These calculated values have been blurred a little, so none is exact.

Evaluating the electron barrier from the first layer into the second for the In0.8125Al0.1875As0.375P0.625/In0.4375Al0.5Ga0.0625As heterojunction, strained to InP (110) with approximate HSE06 with spin–orbit coupling gives about 0.39 eV.
Density functional theory with approximate HSE06 with spin–orbit coupling puts the electron barrier from the first layer into the second for GaSb/GaAs0.125Sb0.875 on GaSb(001) at about -0.15 eV.
For the electron barrier from the first layer into the second of β-In0.25Ga1.75O3/β-Al0.25In0.25Ga1.5O3 on β-In0.25Ga1.75O3(010), approximate dielectric-dependent hybrid with spin–orbit coupling yields 0.22 eV.
The electron barrier from the first layer into the second for the Ge0.21875Si0.78125/Ge0.03125Si0.96875 heterojunction, strained to Si (001), according to approximate HSE06 with spin–orbit coupling, is about -0.47 eV.
Approximate HSE06 with spin–orbit coupling predicts the electron barrier from the first layer into the second for the Ga0.75In0.25As/germanium heterojunction, strained to Ge (110) (remark: this method failed a lab check: barrier for electrons) to be about 0.49 eV.
System: the magnesium telluride/Mg0.875Hg0.125Te heterojunction, strained to CdTe (001); functional: approximate HSE06 with spin–orbit coupling; electron barrier from the first layer into the second: -0.33 eV.
In the approximate HSE06 with spin–orbit coupling description of the Ge0.5625Si0.4375/silicon heterojunction, strained to Si0.25Ge0.75 (110), the electron barrier from the first layer into the second is -0.35 eV.
Applied to the β-Ga1.75Al0.25O3/β-Ga1.25Al0.75O3 heterojunction, strained to β-Al0.5In0.25Ga1.25O3 (−201), approximate dielectric-dependent hybrid with spin–orbit coupling gives the electron barrier from the first layer into the second as about 0.24 eV.
Our approximate dielectric-dependent hybrid with spin–orbit coupling estimate of the electron barrier from the first layer into the second for β-AlGaO3/β-AlIn0.25Ga0.75O3 on β-Ga2O3(001) is about -0.5 eV.
This section concerns the Si0.875Ge0.0625Sn0.0625/Ge0.40625Si0.59375 heterojunction, strained to Ge (001), whose electron barrier from the first layer into the second in approximate HSE06 with spin–orbit coupling is about 0.22 eV.
In the case of InAs0.4375P0.5625/In0.9375Al0.0625As0.875P0.125 on InAs(001), the electron barrier from the first layer into the second from approximate HSE06 with spin–orbit coupling is about -0.17 eV.
For AlSb/InAs0.9375Sb0.0625 on AlSb(001), the electron barrier from the first layer into the second at the approximate HSE06 with spin–orbit coupling level of theory is about -1.40 eV.
For the Ba0.5Pb0.5Sn0.75Ti0.25O3/bismuth scandate heterojunction, strained to SrSnO3 (001) (remark: this method failed a lab check: barrier for electrons), the electron barrier from the first layer into the second at the approximate dielectric-dependent hybrid with spin–orbit coupling level of theory is about -0.1 eV.
The approximate HSE06 with spin–orbit coupling prediction for the electron barrier from the first layer into the second of InAs/GaAs0.3125Sb0.6875 on InAs(001) is about 0.50 eV.
